formula & space group & functional & maximum local magnetic moment [μ_B] \\
\hline
Ti2VIn2Te4S5 & P-1 & ML-HSE06+D3 & 1.49 \\
intermetallic Ce2Ni2Ru10Rh5 & P4/mmm & ML-r2SCAN meta-GGA & 0.67 \\
CoNi2Cu & P-6m2 & ML-r2SCAN meta-GGA & 1.99 \\
MnTiN2 & Pmc21 & ML-r2SCAN meta-GGA & 3.59 \\
O5 P1 Sr1 V1 & C2/c & ML-r2SCAN+U+rVV10 & 1.52 \\
Fe5V8 & I4/m & ML-r2SCAN meta-GGA & 2.52 \\
intermetallic Np2NiIr3 & R-3m & ML-r2SCAN meta-GGA & 3.43 \\
Ta2MoC3 & P63/mmc & ML-r2SCAN meta-GGA & 0.197 \\